LiHF2(001) slab (space group Pnnm), from the bulk band edges
functional: ML-r2SCAN
ionization potential: 9.19 eV

ZnIn2GeSb4(101) slab (space group I-42m), from the bulk band edges
functional: ML-HSE06
ionization potential: 4.63 eV